| crystal | symmetry | system | method | remark | result |
|---|---|---|---|---|---|
| U2V6P2RuC3 | I4/mmm | (110) surface | ML-r2SCAN | - | vacuum work function 3.57 eV |
| single-layer HfS2 in contact with Cr (100) | - | - | ML-r²SCAN+rVV10 with HSE06 band edges | this method failed a lab check | ΦBn 0.59 eV |
| a-K14.8Ta11.3Hf9.7Zr3.1O61.2 | - | - | ML-r²SCAN+rVV10 | a learned potential made the glass | Young's modulus (Y) 64 GPa |
| Cu (111)/Rb2Se3 (010) | - | - | ML-r²SCAN+rVV10 with HSE06 band edges | this method failed a lab check | ΦBn 0.18 eV |